# A fitted model's guesses for possibly hypothetical materials (not simulated directly)

crystal  symmetry  method  result
strontium manganate(VI)  P2$_{1}$/c, monoclinic  ML-DFT-r2SCAN  modulus of rigidity (G) 27 GPa
amorphous SiScON (29.3 at.% Si, 8.8 at.% Sc, 42.1 at.% O and 19.8 at.% N)  -  an ML model of a learned potential  volumetric mass density 2.8 g/cc